Values estimated by a neural network.

When the Hg0.0625Mg0.9375S–GaAs heterointerface grown on GaAs(001) is calculated with ML-HSE06 + spin-orbit coupling (remark: this method failed a lab check), the valence-band offset (Hg0.0625Mg0.9375S minus GaAs) is -2.20 eV.